Estimated by a model fitted to DFT

monoclinic hafnium dioxide [P2_1/c], complex formed by nitrogen at an interstitial site and a silicon substitutional on oxygen by estimated HSE06 (remark: shallow levels aren't counted) => (-3/-5) defect level above the top of the valence band 4.56 eV